tetragonal VGeSbO6 (P42nm, no. 102) | ML-r2SCAN+U (remark: without LO-TO splitting) | highest zone-center phonon frequency: 801 cm-1
monoclinic PtSiS3 (P21/c, no. 14), V_Si defect | ML-r2SCAN+rVV10 with HSE06 band edges (remark: further charges may be stable) | transition level above valence band (0/-1): 1.1 eV
I4/mmm lanthanum oxytelluride (103)/C2/m yttrium disilicate (010) heterostructure | ML-r2SCAN+rVV10 with HSE06 band edges | valence offset (film less substrate): 3.1 eV
melt-quenched amorphous Ge0.41Te0.34Se0.25 | ML-r2SCAN+rVV10 (remark: a learned potential made the glass) | density: 5.1 g/cm³
monoclinic Cs7Zr2Sn2I2Br17 (Cm, no. 8) | ML-r2SCAN+rVV10 | estimated band gap: 2.0 eV
TlFeOS (Pcca) | ML-DFT-r2SCAN | mean electron effective mass: 6 m_e
junction between Si0.125Ge0.875 and In0.5Al0.5P grown on Si0.5Ge0.5(001) | ML-HSE06 + SOC (remark: this method failed a lab check) | electron barrier from the first layer into the second: 0.0 eV
La2Pd2O7 (Fd-3m), at 300 K | ML-r2SCAN+rVV10 | isotopically pure lattice thermal conductivity: 10 W/(m K)
junction between GaAs0.0625Sb0.9375 and gallium antimonide grown on GaSb(001) | ML-HSE06 + SOC (remark: this method failed a lab check) | electron barrier from the first layer into the second: 0.1 eV
triclinic palladium tin sulfide Pd2SnS12 (P-1, no. 2) | ML-DFT-HSE06 | estimated band gap: 1.8 eV
junction between β-Al1.25Ga0.75O3 and β-Al1.5In0.25Ga0.25O3 grown on β-Al0.5Ga1.5O3(010) | an ML model of a dielectric-dependent hybrid + SOC (remark: this method failed a lab check) | electron barrier from the first layer into the second: -0.4 eV
Y5Ge3/H-terminated diamond(001) stack | ML-r2SCAN with HSE06 band edges (remark: this method failed a lab check) | electron barrier: 3.7 eV
orthorhombic niobium tantalum nitride Nb4TaN5(1 0 1) (Immm, no. 71) | ML-RPBE | adsorption energy of CO by RPBE: -1.4 eV
melt-quenched amorphous Ta0.27Te0.37Se0.36 | ML-r2SCAN+rVV10 (remark: a learned potential made the glass) | formation energy: -0.5 eV/atom
Fm-3m lead selenide (100)/I-43m lithium orthoniobate (100) heterostructure | ML-r2SCAN+rVV10 with HSE06 band edges | valence offset (film less substrate): 3.2 eV
triclinic silver gadolinium chloride AgGdCl4 (P-1, no. 2), T = 300 K | ML-r2SCAN+rVV10 | isotopically pure lattice thermal conductivity: 0.6 W/(m K)
junction between strontium hafnate and Sr0.5Pb0.5Sn0.5Ti0.5O3 grown on PbTiO3(001) | an ML model of a dielectric-dependent hybrid + SOC (remark: this method failed a lab check) | electron barrier from the first layer into the second: -1.4 eV
junction between lanthanum scandate and potassium tantalate grown on PrScO3(001) | an ML model of a dielectric-dependent hybrid + SOC (remark: this method failed a lab check) | hole barrier from the first layer into the second: 0.0 eV
rhombohedral CoF3 (cobalt trifluoride) (R-3c, no. 167), T = 300 K | ML-DFT-r2SCAN | isotopically pure lattice thermal conductivity: 15 W/(m K)
triclinic CsVSe2S (P-1, no. 2) | ML-r2SCAN+rVV10 | hole mass: 2.0 m_e
film of copper(111) on K-terminated potassium magnesium fluoride (001) | ML-r2SCAN+rVV10 (remark: this method failed a lab check) | work of separation: 0.3 J/m²
monoclinic copper mercury manganese telluride CuHgMnTe3 (Cm, no. 8) | ML-r2SCAN+rVV10 | shear modulus: 11 GPa
film of gold(001) on barium sulfate (001) | ML-r2SCAN+rVV10 with HSE06 band edges | electron barrier: 4.8 eV
Ca2LaGaO5 (Ima2), at 300 K | ML-DFT-r2SCAN | isotopically pure lattice thermal conductivity: 2.5 W/(m K)